ScAl7O12 (R3), at a temperature of 300 K / ML-r²SCAN / kL (no isotope scattering) 16.8 W/mK
CePbS3 (Pna21), at a temperature of 300 K / ML-r²SCAN / kL (no isotope scattering) 1.03 W/mK
BaMoO4 (P21/m), temperature: 300 / ML-r²SCAN / average lattice thermal conductivity κL at 300 K without isotope scattering (Boltzmann transport equation, r2SCAN) 1.11 W/mK
Y3BiSe6 (R-3), at 300 K / ML-r2SCAN+rVV10 / kL (no isotope scattering) 2.12 W/mK
Tl2CuCdBTe4 (Cm) / ML-r²SCAN / average lattice thermal conductivity κL at 300 K without isotope scattering (Boltzmann transport equation, r2SCAN) 0.33 W/mK
SnOsO4 (I41/amd), at a temperature of 300 K / ML-r2SCAN+U / kL (no isotope scattering) 10.9 W/mK
Ag47InS24 (P2/m), at a temperature of 300 K / ML-r2SCAN+rVV10 / kL (no isotope scattering) 0.318 W/mK
Li3Hf6Fe2F24 (Pc), at 300 K / ML-r2SCAN+U / kL (no isotope scattering) 1.57 W/mK
Rb3Li2GaSe4 (P21/c), temperature: 300 / ML-r2SCAN+rVV10 / average lattice thermal conductivity κL at 300 K without isotope scattering (Boltzmann transport equation, r2SCAN) 0.58 W/mK
La3AlO6 (R-3), at a temperature of 300 K / ML-r²SCAN / kL (no isotope scattering) 3.8 W/mK
Ba2N2Te (C2/c), at a temperature of 300 K / ML-r²SCAN / kL (no isotope scattering) 1.50 W/mK
Sc2Ta3Co4CuSn5 (I-4m2), temperature: 300 / ML-r²SCAN / average lattice thermal conductivity κL at 300 K without isotope scattering (Boltzmann transport equation, r2SCAN) 10.7 W/mK
Cr3CuGeS7 (P63) / ML-r2SCAN+rVV10 / average lattice thermal conductivity κL at 300 K without isotope scattering (Boltzmann transport equation, r2SCAN) 6.6 W/mK
P2O5 (C2/m) / ML-r2SCAN+rVV10 / average lattice thermal conductivity κL at 300 K without isotope scattering (Boltzmann transport equation, r2SCAN) 10.4 W/mK
BaMgAg4Ge2Te8 (I-4), temperature: 300 / ML-r²SCAN / average lattice thermal conductivity κL at 300 K without isotope scattering (Boltzmann transport equation, r2SCAN) 0.318 W/mK
Sr4ZnO5 (Pca21), at a temperature of 300 K / ML-r²SCAN / kL (no isotope scattering) 3.3 W/mK
Ba3SeS2 (P-3m1) / ML-r2SCAN+rVV10 / average lattice thermal conductivity κL at 300 K without isotope scattering (Boltzmann transport equation, r2SCAN) 4.9 W/mK
U2SbAsO11 (R3), at a temperature of 300 K / ML-r²SCAN / kL (no isotope scattering) 5.4 W/mK
Zn2P2S6 (C2/m), at a temperature of 300 K / ML-r2SCAN+rVV10 / kL (no isotope scattering) 1.76 W/mK
SGeSe (R-3m) / ML-r2SCAN+rVV10 / average lattice thermal conductivity κL at 300 K without isotope scattering (Boltzmann transport equation, r2SCAN) 8.2 W/mK
PtSeS (Pc) / ML-r²SCAN / average lattice thermal conductivity κL at 300 K without isotope scattering (Boltzmann transport equation, r2SCAN) 45 W/mK
NaLa2SbO6 (C2/m), at 300 K / ML-r²SCAN / kL (no isotope scattering) 3.7 W/mK
NiSnO3 (Ibam), temperature: 300 / ML-r²SCAN / average lattice thermal conductivity κL at 300 K without isotope scattering (Boltzmann transport equation, r2SCAN) 13.1 W/mK
BaRuCrO6 (P312), at a temperature of 300 K / ML-r²SCAN / kL (no isotope scattering) 3.4 W/mK